Estimates for ideal, clean interfaces

[estimated r2SCAN+rVV10] I4/mcm CoSn2(100) on Cmcm BaPdS2(110) (remark: this method failed a lab check: work of separation): work of separation = 0.74 J/m²
[estimated r2SCAN+rVV10] Pm-3m VRh3(110) on P63/mmc Sr(0001): work of separation = 2.84 J/m²
[estimated r2SCAN+rVV10] tetragonal SrWO4(001) grown on trigonal BaSb2O6(10-12): work of separation = 1.04 J/m²
[estimated r2SCAN+rVV10] hexagonal ZnO(10-10) grown on orthorhombic InGaN2(010) [wurtzite (10-10)]: work of separation = 2.86 J/m²
[estimated r2SCAN+rVV10] 3C-Ag(111) grown on tetragonal TaO2(101): work of separation = 1.41 J/m²
[estimated r2SCAN+rVV10] orthorhombic ZrSi(111) grown on fcc Cu(111): work of separation = 2.8 J/m²
[estimated r2SCAN+rVV10] P6/mmm VB2(10-11) on Pnma SrZnO2(001) (remark: this method failed a lab check: work of separation): work of separation = 1.57 J/m²
[estimated r2SCAN+rVV10] rhombohedral As(0001) grown on monoclinic Hf2Te(001): work of separation = 0.74 J/m²
[estimated r2SCAN+rVV10] TiN(001) on a Ti-terminated 211 MAX-type Ti2SC(0001) substrate (remark: this method has passed no lab check, and failed one on pairs that react): work of separation = 2.83 J/m²
[estimated r2SCAN+rVV10] MgCu2-type ZrW2(110) grown on face-centered cubic Au(100): work of separation = 4.23 J/m²
[estimated r2SCAN+rVV10] tetragonal CuAl2(211) grown on body-centered cubic Na(100): work of separation = 1.11 J/m²
[estimated r2SCAN+rVV10] orthorhombic Au2O3(110) grown on cubic ZnSe(110): work of separation = 1.84 J/m²
[estimated r2SCAN+rVV10] Pm-3m TmTl(110) on I4/mmm TiAl3(112): work of separation = 2.25 J/m²
[estimated r2SCAN+rVV10] tetragonal TmOI(001) grown on cubic Ba2MgWO6(110): work of separation = 0.32 J/m²
[estimated r2SCAN+rVV10] body-centered cubic Na(100) grown on hexagonal Nb2AlC(0001): work of separation = 1.3 J/m²
[estimated r2SCAN+rVV10] cubic Fe4N(100) grown on orthorhombic ZrSi(010): work of separation = 5.02 J/m²
[estimated r2SCAN+rVV10] P42/mnm RuO2(110) on Fm-3m Ir(111): work of separation = 2.09 J/m²
[estimated r2SCAN+rVV10] cubic MgAg(111) grown on cubic MgAu(111): work of separation = 2.7 J/m²
[estimated r2SCAN+rVV10] P63/mmc Zr(10-10) on I4/mcm BaTe2(112) (remark: this method failed a lab check: work of separation): work of separation = 2.05 J/m²
[estimated r2SCAN+rVV10] Ca(111) on a molybdite-type MoO3(100) substrate (remark: this method failed a lab check: a work of adhesion's change between two substrates): work of separation = 4.07 J/m²
[estimated r2SCAN+rVV10] Sn(100) on a β-NaFeO2-type LiGaO2(100) substrate (remark: this method failed a lab check: a work of adhesion's change between two substrates): work of separation = 1.19 J/m²
[estimated r2SCAN+rVV10] monoclinic NbAs2(001) grown on cubic La(111): work of separation = 3.68 J/m²
[estimated r2SCAN+rVV10] ζ-Fe2N-type V2C(110) grown on tetragonal ZrH2(101): work of separation = 2.91 J/m²
[estimated r2SCAN+rVV10] hexagonal SrPd5(10-10) grown on rhombohedral Sb(0001): work of separation = 2.36 J/m²
[estimated r2SCAN+rVV10] CrB-type NiB(010) grown on cubic MnO(100) (remark: this method failed a lab check: work of separation): work of separation = 1.29 J/m²
[estimated r2SCAN+rVV10] tetragonal ZrH2(101) grown on tetragonal Si3Ge(210) [diamond structure (310)] (remark: this method failed a lab check: work of separation): work of separation = 1.9 J/m²
[estimated r2SCAN+rVV10] cubic TmMg(100) grown on orthorhombic BaI2(001) (remark: this method failed a lab check: work of separation): work of separation = 0.78 J/m²
[estimated r2SCAN+rVV10] D8m W5Si3(101) grown on orthorhombic Nb2B3(010): work of separation = 4.35 J/m²
[estimated r2SCAN+rVV10] Fm-3m HoS(100) on I4/mcm Cr5B3(001): work of separation = 3.06 J/m²
[estimated r2SCAN+rVV10] cubic TiN(100) grown on β-Mn-type Mo3Al2C(100): work of separation = 3.01 J/m²
[estimated r2SCAN+rVV10] CuAu-I-type MnPt(110) grown on hexagonal Ba4Ta2O9(0001) (remark: this method failed a lab check: work of separation): work of separation = 0.59 J/m²
[estimated r2SCAN+rVV10] orthorhombic Cu3Ge(001) grown on TiAl3-type NbGa3(001): work of separation = 2.67 J/m²